Estimates from a network trained on simulations for real and hypothetical materials (not simulated directly).

formula	symmetry	theory	permittivity at 633 nm (ε2)
tetragonal InCo4Zr2Si3	P-4m2, tetragonal	ML-r2SCAN	18.3
tetragonal Pt2Ir3Ag4La9	I-42m, tetragonal	ML-r2SCAN	14.3
monoclinic Zn4Y2Rh5	C2/m, monoclinic	ML-r2SCAN	21.0
tetragonal RhFe2Ta	I-4m2, tetragonal	ML-r2SCAN	27.3
hexagonal Zr2Hf3Ge3	P6_3/mcm, hexagonal	ML-r2SCAN	22.4
Sc3Cu4Ga4	Immm	ML-r2SCAN	14.9
monoclinic Cu3Ba5Sb4As2	C2/m, monoclinic	ML-r2SCAN+rVV10	11.2
hexagonal SnHf12Y2C11	P6_3/mmc, hexagonal	ML-r2SCAN	15.2
cubic RhBa3	Pm-3m, cubic	ML-r2SCAN	13.9
tetragonal ordered SrMg0.5Zn1.5Cu2	P-4m2, tetragonal	ML-r2SCAN	9.8
tetragonal Bi2TaTi	P4/nmm, tetragonal	ML-r2SCAN+rVV10	21.3
orthorhombic IrCaP2	Cmcm, orthorhombic	ML-r2SCAN	10.4
tetragonal InIr2Fe4Si	P-4m2, tetragonal	ML-r2SCAN	24.1
cubic AuCr2La	Fm-3m, cubic	ML-r2SCAN	15.7
monoclinic GaZn11Y	C2/m, monoclinic	ML-r2SCAN	42.3
rhombohedral RhPt4SnY5	R-3m, rhombohedral	ML-r2SCAN	11.3